# Approximate values from a learned model for materials that may not exist (not calculations)

Formula; Space group; System; Method; Remark; Result
Th4OsOSn2; P-3m1, No. 164; (0001) slab; ML-r2SCAN meta-GGA; -; work function 3.27 eV
GaSb/In0.6875Al0.3125As0.75Sb0.25 interface (substrate: In0.6875Ga0.3125P(001)); -; -; ML-HSE06+SOC; this method failed a lab check; hole barrier from the first layer into the second 0.65 eV
B0.47Ti0.39Sn0.14Ox glass; -; -; ML-r2SCAN with HSE06's shift; "a learned potential made the glass; this method failed a lab check"; predicted Tauc gap 4.17 eV
CdP2O6; P-31m, No. 162; -; ML-r2SCAN meta-GGA; without LO-TO splitting; top optical phonon 976 cm-1
amorphous HfO2 with a TiSi metal gate; -; -; ML-r2SCAN meta-GGA; "a learned potential made the glass; this method failed a lab check"; effective work function 3.72 eV
Na2LiLaH6; Fm-3m; (110) surface; ML-r2SCAN meta-GGA; -; surface energy 0.39 J/m2
Si0.96875Ge0.03125/Ge on Si0.21875Ge0.78125(110); -; -; ML-HSE06+SOC; this method failed a lab check; hole barrier from the first layer into the second -0.67 eV
Ca2Hf2OF12; Cm, No. 8; -; ML-HSE06 hybrid DFT; -; predicted band gap 5.57 eV
Sr5Ca5Ge2P4; P-3c1, No. 165; -; ML-r2SCAN+rVV10; -; mean lattice thermal conductivity with one isotope of each element at 300 K by the Boltzmann equation in r2SCAN 1.49 W/(m K)
CsEuBrCl2; P4/mbm, No. 127; -; ML-r2SCAN+rVV10; -; hole mass 20.6 m_e
SO2(NO3)2; P21/c, No. 14; -; ML-r2SCAN+rVV10; -; mean electron mass 8.8 m_e
Rb3SbTe4; Cmc21, No. 36; -; ML-r2SCAN+rVV10; -; shear modulus 5.8 GPa
HoWO4Br; C2/m; -; ML-r2SCAN meta-GGA; without LO-TO splitting; top optical phonon 1008 cm-1
SmSn4IrRh; P3m1, No. 156; -; ML-r2SCAN meta-GGA; -; plasma frequency 4.04 eV
ordered Sc0.25Al0.75N; Cm, No. 8; substitutional oxygen on the nitrogen site, growth conditions giving the lowest defect formation energy; ML-r2SCAN with HSE06 band edges; further charges may be stable; formation energy with Fermi level in mid gap -0.37 eV
ZnCo2PO6; P213, No. 198; -; ML-r2SCAN meta-GGA; -; mean linear thermal expansion at 300 K 7.0 ppm/K
Ir; Fm-3m; dilute Ga solute; ML-r2SCAN meta-GGA; -; heat of solution from its element -0.46 eV
Al0.84Sc0.11Hf0.05Ox glass; -; -; ML-r2SCAN+rVV10; a learned potential made the glass; formation energy -3.33 eV/atom
ordered In0.5Ga1.5O3; P-1, No. 2; aluminum interstitial defect; an ML model of the study of a defect (r2SCAN, against HSE06's band edges); further charges may be stable; defect's formation energy in mid-gap, under the growth that favours it -0.01 eV
IrGa on 6H-SiC(000-1); -; -; ML-r2SCAN with HSE06 band edges; this method failed a lab check; electron barrier 1.11 eV
La2Ni2Ir; P2/m, No. 10; -; ML-r2SCAN meta-GGA; -; predicted band gap 0.00 eV
Cu8Zn3Si; I4/m, No. 87; (001) slab; ML-r2SCAN meta-GGA; -; work function 4.50 eV
K2PdCl4(001) [P4/mmm]/BaSi2O5(100) [Pnma] interface; -; -; ML-r2SCAN+rVV10; this method failed a lab check; work of separation 0.51 J/m²
Al5C3P; P63/mmc, No. 194; neutral missing phosphorus atom, P-rich; ML-r2SCAN meta-GGA; -; defect formation energy 3.80 eV
Co2AlSi; P4/mmm, No. 123; -; ML-r2SCAN meta-GGA; -; shear modulus 118 GPa
Cs2AgClF8; Immm, No. 71; missing fluorine atom; ML-DD-RSH-CAM; further charges may be stable; transition level above valence band (0/-1) 5.67 eV
Mg2Sc2Ti4Si9Pd; P-42m; -; ML-r2SCAN meta-GGA; -; shear modulus 80 GPa
Y2RhCu3; Fmmm; -; ML-r2SCAN meta-GGA; -; bulk modulus 98 GPa
LiSi2C2; R-3m, No. 166; carbon interstitial; ML-r2SCAN with HSE06 band edges; further charges may be stable; transition level above valence band (0/-1) 1.59 eV
amorphous Al2O3 with a LuTi metal gate; -; -; ML-r2SCAN meta-GGA; a learned potential made the glass; unrelaxed work of separation 4.00 J/m²
amorphous HfSiO4 with a Si metal gate; -; -; ML-r2SCAN meta-GGA; a learned potential made the glass; unrelaxed work of separation 1.38 J/m²
amorphous HfSiO4 with a MnPt metal gate; -; -; ML-r2SCAN meta-GGA; "a learned potential made the glass; this method failed a lab check"; effective work function 4.87 eV